Values estimated by a neural network.

Q: What does ML-r²SCAN give for the (111) LaNi3Si surface (space group P4mm)?
A: The workfunction is 3.6 eV.

Q: What does ML-r²SCAN give for the (11-20) Co2Cu2SiGe surface (space group P3m1)?
A: The workfunction is 4.9 eV.

Q: What does ML-r²SCAN give for the (10-11) surface of HgZnTeS (space group R3m)?
A: The workfunction is 5.1 eV.

Task: estimate the ML-r²SCAN result for the (110) Sc6MnRh5 surface (space group Immm).
Answer: workfunction 3.5 eV